According to ML-r2SCAN+D3, glassy GeSiSe (atomic ratio Ge:Si:Se = 9:15:76) (remark: a learned potential made the glass) has a ΔE_f of -0.2 eV per atom.

According to ML-DFT (r2SCAN), amorphous Sr51Mg27Si22 oxide (remark: a learned potential made the glass) has a ΔE_f of -3.1 eV per atom.

At the ML-r2SCAN+D3 level, glassy GeSe (atomic ratio Ge:Se = 14:86) (remark: a learned potential made the glass) shows a ΔE_f of 0.0 eV per atom.

At the ML-r2SCAN+D3 level, glassy GaSiSe (atomic ratio Ga:Si:Se = 17:25:58) (remark: a learned potential made the glass) shows a ΔE_f of -0.4 eV per atom.